* glassy C0.59Ta0.25H0.12N0.04 (density 2.647 g/cm³): ML-r2SCAN+rVV10 (remark: a learned potential made the glass) formation energy per atom 0.12 eV per atom